# Properties predicted by machine learning for materials that may not exist (not simulated directly)

Q: What does ML-r²SCAN shifted to the HSE06 gap + spin-orbit coupling give for BiBr3 (P-31m)?
A: The predicted energy difference ΔE (absorption onset minus band gap) is 0.077 eV.

Task: estimate the ML-r²SCAN+U shifted to the HSE06 gap result for Y3WO7 (Cm).
Answer: predicted energy difference ΔE (absorption onset minus band gap) 0.436 eV

Task: estimate the ML-r²SCAN+rVV10 shifted to the HSE06 gap result for KMg2NbTl4Cl7 (C2/m).
Answer: predicted energy difference ΔE (absorption onset minus band gap) 0.582 eV

Task: estimate the ML-r²SCAN+U+rVV10 shifted to the HSE06 gap result for InCrO2Cl2 (Pmm2).
Answer: predicted energy difference ΔE (absorption onset minus band gap) 0.372 eV